Machine-learning estimates, not calculations

## 4H-SiC in P63mc, V_Si-mediated In_Si diffusion, q = +1
estimated r2SCAN results
migration barrier: 5.77 eV